| Crystal | Space group | Functional | Hole mass [m_e] |
|---|---|---|---|
| Cs6Au3BrCl2 | C2/m | ML-r2SCAN+rVV10 | 3.9 |
| CoF6MgTl2 | Fm-3m, no. 225 | ML-r2SCAN+U | 9.6 |